These calculated values have been blurred a little, so none is exact.

For a substitutional Sn impurity (Al or In site) at the In<sub>0.5</sub>Al<sub>0.5</sub>As/InP(001) interface (1.43×10¹⁴/cm²), approximate r2SCAN meta-GGA gives the interfacial segregation energy relative to bulk In<sub>0.5</sub>Al<sub>0.5</sub>As as about 0.02 eV.
With approximate HSE06 hybrid DFT, the impurity energy at the interface relative to the Si interior for an interfacial Se_Ge or Se_Si defect in the Si<sub>0.5</sub>Ge<sub>0.5</sub>/Si(001) heterostructure (1.69×10¹⁴/cm²) (remark: the alloy is an ordered stand-in) is -0.03 eV.
The short answer is that the approximate HSE06 hybrid DFT binding energy E<sub>b</sub> for neutral pair from neutral constituents (isolated defects minus complex) for the N–N complex (N<sub>Si</sub>–N<sub>Si</sub>) in Si is about 1.98 eV.
If approximate HSE06 hybrid DFT is used for the Mg–P complex (Mg<sub>Si</sub>–P<sub>Si</sub>) in alpha-quartz SiO<sub>2</sub> (P3<sub>2</sub>21) (remark: the host may rearrange around Mg_Si–P_Si(-3); Mg_Si–P_Si(-3) may not be converged), the resulting metastable (2-/3-) charge transition level above the VBM is 6.38 eV.
For NbN deposited on O-terminated diamond(001) (remark: this method failed its lab check), the approximate r2SCAN with HSE06 band edges φ<sub>Bn</sub> is about 3.3 eV.
If you need the binding energy E<sub>b</sub> for La<sub>Sr</sub><sup>1+</sup> + V<sub>Ti</sub><sup>0</sup> ⇌ (La<sub>Sr</sub>-V<sub>Ti</sub>)<sup>1+</sup> (isolated defects minus complex) for La on Sr's site next to a vacancy of Ti in tetragonal SrTiO3 (I4/mcm) (remark: sensitive to the host's soft mode; the perfect host can distort, which the reference lacks; the host may rearrange around La_Sr–v_Ti(+1); La_Sr–v_Ti can rearrange into a lower defect; the host may rearrange around v_Ti(0); v_Ti can rearrange into a lower defect), approximate r2SCAN meta-GGA gives 0.13 eV.
The entry for diffusion of interstitial F in ordered Hf<sub>0.5</sub>Zr<sub>0.5</sub>O<sub>2</sub> (Pc, ordered ferroelectric, charge state -1) records the approximate r2SCAN meta-GGA upper-bound migration energy E<sub>m</sub> parallel to the (0 1 0) plane as 1.32 eV.
According to approximate HSE06 hybrid DFT, the impurity energy at the interface relative to the Ge interior for the Na interstitial at the interface between Si<sub>0.5</sub>Ge<sub>0.5</sub> and the Ge(001) substrate (1.55×10¹⁴/cm²) (remark: the alloy is an ordered stand-in) equals -0.1 eV.
Applied to the junction formed by a layer of Ge on (001)-oriented Si, approximate r2SCAN meta-GGA gives the CBO (Ge relative to Si) as 0.26 eV.
Note on BiITe on PtSe2 (remark: this method failed a lab check: barrier for holes): VBO (PtSe<sub>2</sub> relative to BiITe) with approximate r2SCAN+rVV10 with HSE06 band edges is -0.23 eV.
